Machine-learning estimates for known or invented materials

Crystal & Symmetry & Functional & ε(0) \\
\hline
Sr2Ta2O7 & P3 & ML-HSE06 & 36.3 \\